Machine-learning estimates, not calculations

Compound  Theory  Remark  Ideal work of separation [J/m2]
Ta3Al2C(100) (P4132) with a CaAg(010) (Cmcm) overlayer  ML-predicted r2SCAN+rVV10  -  2.26
Bi2In4S9(001) (P21/m) with an AlSb(110) (F-43m) overlayer  ML-predicted r2SCAN+rVV10  -  0.76
Pm-3m Sc3InN(110) on I4/m Nb5Te4(110)  ML-predicted r2SCAN+rVV10  -  1.42
Fm-3m Ir(110) on P63/mmc C(0001)  ML-predicted r2SCAN+rVV10  -  0.85
RbDyO2(0001) (R-3m) with a Ca2Pt3O8(0001) (R-3m) overlayer  ML-predicted r2SCAN+rVV10  -  1.01
Fm-3m Th(111) on I-42m V3S(101)  ML-predicted r2SCAN+rVV10  -  2.84
HfSi(110) (Pnma) with an Y3Ge4(001) (Cmcm) overlayer  ML-predicted r2SCAN+rVV10  -  2.14
Zn3Mo2O9(001) (P21/m) with an AgTcO4(112) (I41/a) overlayer  ML-predicted r2SCAN+rVV10  -  0.75
Ag(111) on Li2CO3(001) (zabuyelite structure)  ML-predicted r2SCAN+rVV10  this method failed a lab check: a work of adhesion's change between two substrates  0.42
PbTiO3(100) (Pm-3m) with an YbHg(110) (Pm-3m) overlayer  ML-predicted r2SCAN+rVV10  this method failed a lab check: work of separation  1.97
CuCl(110) (F-43m) with a Cu3Al(100) (Pmmn) overlayer  ML-predicted r2SCAN+rVV10  this method failed a lab check: work of separation  1.13
Fm-3m HfO2(111) on Fm-3m MnO(100)  ML-predicted r2SCAN+rVV10  -  1.33
Sb2TeSe2(0001) (R3m) with a HfTe2(0001) (P-3m1) overlayer  ML-predicted r2SCAN+rVV10  this method failed a lab check: work of separation  0.32
Ni(001)/AlN(11−20) (wurtzite type) interface  ML-predicted r2SCAN+rVV10  this method failed its lab check  2.48
NaI(100) (Fm-3m) with a Pd4Se(001) (P-421c) overlayer  ML-predicted r2SCAN+rVV10  this method failed a lab check: work of separation  0.87
MgGeN2(100) (Pna21) with a K2PtCl4(111) (P4/mmm) overlayer  ML-predicted r2SCAN+rVV10  -  0.71